Surrogate-model predictions

compound & space group & case & theory & result \\
\hline
zinc-blende Si₀.₅Ge₀.₅ & - & (Sr_Ge–Au_Ge) defect complex, atomically ordered alloy & ML-estimated HSE06 hybrid DFT & binding energy Eb for neutral defects (isolated defects minus complex) 1.05 eV \\
zincite (zinc oxide) & - & (Beᵢ–Ni_Zn) defect complex & ML-predicted HSE06 hybrid DFT & binding energy Eb for (Ni_Zn–Beᵢ)⁺ formed from Ni_Zn⁰ + Beᵢ²⁺ + e⁻ (isolated defects minus complex) 0.28 eV \\
alpha-quartz silica & - & (S_O–I_O) defect complex & surrogate HSE06 hybrid DFT & binding energy Eb for (I_O–S_O)⁰ formed from I_O⁰ + S_O⁰ (isolated defects minus complex) 0.46 eV \\
wurtzite gallium nitride & P6₃mc & (Ta_Ga–C_N) defect complex & ML-predicted HSE06 hybrid DFT & binding energy Eb for neutral defects (isolated defects minus complex) 2.98 eV \\